# Values estimated by a neural network for real and hypothetical materials

Task: estimate the ML-r²SCAN result for ZnBeTe2 [Pmc2_1, No. 26].
Answer: bulk elastic modulus 53 GPa

Q: What does ML-r²SCAN give for CaNbO4 [Pbcn, No. 60]?
A: The electron band mass is 7.2 m_0.

Task: estimate the ML-r²SCAN result for Ca4Zn3GaBiN2 [R-3, No. 148].
Answer: Drude plasma energy ħΩ_p 1.78 eV

Task: estimate the ML-r²SCAN result for MnFeNiRh [Cmmm, No. 65].
Answer: shear modulus 88 GPa

Q: What does ML-r²SCAN give for the (110) surface of MgSc4Zn16Cu7 [I4/mmm, No. 139]?
A: The electron work function is 4.11 eV.

Task: estimate the ML-r²SCAN result for the (101) surface of ordered ScTe0.8Se0.2 [C2/m, No. 12].
Answer: electron work function 3.19 eV

Q: What does ML-r2SCAN+rVV10, quasi-harmonic to first order give for Zr5Ge3 [P6_3/mcm, No. 193]?
A: The average linear CTE at 300 K (r2SCAN) is 7.7 10⁻⁶/K.

Task: estimate the ML-r²SCAN result for ordered Rb0.75Na0.25VO3 [R3m, No. 160].
Answer: electronic dielectric permittivity εel (r2SCAN meta-GGA) 3.21